Approximate values from a learned model for known or invented materials (not simulated directly).

Task: estimate the ML-r²SCAN result for TiCoPtPd (F-43m, #216).
Answer: imaginary part of the interband dielectric function at 1.25 eV 38.6

Task: estimate the ML-r²SCAN result for ZrAlSn4 (P4/nmm).
Answer: imaginary part of the interband dielectric function at 1.25 eV 44.9